According to ML-r2SCAN+rVV10 with HSE06 band edges, CoAl(110) on TiO2(110) (rutile structure) has an n-SBH of 0.4 eV.
At the ML-r²SCAN level, LuMgCu4 in F-43m shows a shear modulus μ of 51 GPa.
According to ML-r2SCAN+rVV10, Hf(0001) on TiO2-ended SrTiO3(001) (cubic perovskite structure) (remark: this method failed a lab check) has a reversible work per unit area to separate the interface into two free surfaces of 2.9 J m⁻².
According to ML-r²SCAN, Y in Ru at 500 K has a GB segregation free energy of -1.1 eV.
At the ML-GW (G₀W₀@r2SCAN) level, ScZnAsO in No. 129 shows a predicted Eg of 1.7 eV.
At the ML-r²SCAN level, Sc5Co in No. 12 shows a formation enthalpy of 0.0 eV atom⁻¹.
According to an ML model of a learned potential, Si19.9La10.3Ti2.8Y2.5O64.5 glass has a ρ_mass of 3.9 g/cm³.
At the ML-r²SCAN level, SrSi6ON8 in Imm2 (at 300 K) shows a κ_lat without phonon-isotope scattering of 8 W/(m K).